Au(111)–MgTiO3(10−14) interface
functional: ML-r²SCAN+rVV10
remark: this method failed a lab check
work of separation: 0.67 J m-2

Pd3Te2(010) on top of SrP(10-10)
functional: ML-r²SCAN+rVV10 with HSE06 band edges
remark: this method failed a lab check
electron Schottky barrier: 0.66 eV

Ba6Ti2IrO3 (space group P-4m2)
functional: ML-DFT (r2SCAN)
ΔHf: -1.51 eV/atom

BeNb4Cd7O18 (space group P63/m), Cd and Nb on each other's sites, charge: 0
functional: ML-DFT (r2SCAN)
formation energy of a pair of neighbouring anti-site defects: 2.30 eV

a-Ta26.7Al2.6O70.7
functional: ML-r²SCAN with HSE06's shift
remark: a learned potential made the glass; this method failed a lab check
predicted Tauc gap: 4.71 eV

monoclinic KMgGaF6 (space group P21, no. 4)
functional: ML-DFT (r2SCAN)
ΔHf: -3.32 eV/atom

tetragonal Ac2NHTe (space group I-4m2, no. 119), (112) surface, from the bulk band edges
functional: ML-hybrid DFT (HSE06)
E_vac − E_VBM: 3.92 eV

monoclinic Ba2MgUO6 (space group P21/c, no. 14)
functional: ML-DFT (r2SCAN)
clamped-ion permittivity ε∞ computed with the r2SCAN functional: 4.08

Na3AsS4 (space group I-42m), As and Na on each other's sites, charge: 0
functional: ML-DFT (r2SCAN)
formation energy of a pair of neighbouring anti-site defects: 2.28 eV

CaAgScS3 (space group P21/m), Ba on Ag's site
functional: ML-hybrid DFT (HSE06)
remark: further charges may be stable
E(+/0) - E_VBM: 1.54 eV

GaSb/Al0.5In0.5As heterojunction grown on GaAs(001)
functional: ML-HSE06+SOC
remark: this method failed a lab check
conduction band step from GaSb to In0.5Al0.5As: -0.07 eV

La2OSeF2 (space group P63/m)
functional: ML-DFT (r2SCAN)
low-frequency dielectric constant: 15.5

tetragonal Ra5Hf4S13 (space group I4/mmm, no. 139), (110) surface, from the bulk band edges
functional: ML-r²SCAN+rVV10
E_vac − E_VBM: 5.72 eV

iron-cobalt-phosphorus amorphous alloy (45 at.% Fe, 22 at.% Co and 33 at.% P)
functional: ML-DFT (r2SCAN)
remark: a learned potential made the glass
mass density ρm: 6.97 g/cc

Tl(0001)/ML MoSSe (Se side down) contact
functional: ML-r²SCAN+rVV10
unrelaxed work of separation W_sep: 0.46 J m-2

BaTi0.75Ge0.25O3/SrZrO3 on LSAT(001)
functional: an ML model of a dielectric-dependent hybrid+SOC
remark: this method failed a lab check
conduction band step from BaTi0.75Ge0.25O3 to SrZrO3: 1.86 eV

trigonal CuAsSe2 (space group P3m1, no. 156)
functional: ML-r²SCAN+rVV10
bulk modulus: 60 GPa

triclinic Ag8Al7MoF32 (space group P-1, no. 2)
functional: ML-DFT (r2SCAN)
rigidity modulus: 22.6 GPa

a-Al18.7B8Si7.2Sr6O60.2
functional: ML-r²SCAN+rVV10
remark: a learned potential made the glass
elastic modulus: 76 GPa

UMnCl6 (space group P63cm)
functional: ML-hybrid DFT (HSE06)
predicted bandgap energy: 2.80 eV

cubic Ge (space group Fm-3m, no. 225), Ir in dilute solid solution
functional: ML-DFT (r2SCAN)
solution energy relative to the elemental solute: -0.10 eV

monoclinic SrYCuS3 (space group P21/m, no. 11)
functional: ML-DFT (r2SCAN)
ΔHf: -1.92 eV/atom

a-Si31.4B6.9La2.4O24.3N35
functional: ML-r²SCAN with HSE06's shift
remark: a learned potential made the glass; this method failed a lab check
predicted Tauc gap: 4.82 eV

Ni3Pb2Se2 (space group P-4m2)
functional: ML-PBEsol+SOC
bulk resistivity at room temperature: 60 μΩ·cm

orthorhombic Y2Co3Rh2B4 (space group Fmmm, no. 69)
functional: ML-DFT (r2SCAN)
plasma frequency: 2.86 eV

a-B0.34C0.491N0.17:H (47 at.% H, mass density 2.373 g cm⁻³)
functional: ML-r²SCAN+rVV10
remark: a learned potential made the glass
formation energy: 0.05 eV/atom

tetragonal La2FeAuC (space group P4/mmm, no. 123)
functional: ML-DFT (r2SCAN)
bulk resistivity at room temperature: 47 μΩ·cm

orthorhombic Ag2SnTeS2 (space group Imm2, no. 44), Sn-site Ti (TiSn)
functional: ML-hybrid DFT (HSE06)
remark: further charges may be stable
E(+/0) - E_VBM: 0.01 eV

monoclinic Y4CuO7 (space group C2/m, no. 12), (20-1) surface, from the bulk band edges
functional: ML-hybrid DFT (HSE06)
E_vac − E_VBM: 6.25 eV

β-AlIn0.5Ga0.5O3/β-Al0.5Ga1.5O3 on β-Al0.25Ga1.75O3(001)
functional: an ML model of a dielectric-dependent hybrid+SOC
remark: this method failed a lab check
valence band step from β-Al0.5Ga1.5O3 to β-AlIn0.5Ga0.5O3: 0.06 eV

La2GeI2(0001)/Rh(100), coincidence cell 2
functional: ML-r²SCAN+rVV10
remark: this method failed a lab check
work of separation: 1.32 J m-2

PdGeS3 (space group C2/m), P on S's site
functional: an ML model of the study of a defect (r²SCAN+rVV10, against HSE06's band edges)
remark: further charges may be stable
defect formation energy for a midgap Fermi level, minimized over the allowed atomic chemical potentials: 1.60 eV